# ML estimates for real and hypothetical materials (not simulated directly)

At the ML-r²SCAN+rVV10 level, tetragonal As1 S4 Sc5 (No. 139) shows a transverse sound speed of 4.00 km/s. According to ML-r2SCAN, tetragonal Ca2 Ir1 O4 (No. 139) has a transverse sound speed of 3.18 km/s. According to ML-r²SCAN+rVV10, monoclinic Al1 Pt1 Zn1 (No. 11) has a transverse sound speed of 2.08 km/s. At the ML-r2SCAN level, tetragonal Se2 Zr9 (No. 141) shows a transverse sound speed of 2.68 km/s. According to ML-r2SCAN, tetragonal Al1 Au4 Zn3 (No. 123) has a transverse sound speed of 1.32 km/s. According to ML-r2SCAN, Ir5TlAl4 (P4/mmm) has a transverse sound speed of 2.63 km/s. According to ML-r2SCAN, SrY2Co6 (P6/mmm) has a transverse sound speed of 2.62 km/s. According to ML-r2SCAN, tetragonal Ag1 Ge1 Ni1 Sr1 (No. 129) has a transverse sound speed of 1.80 km/s.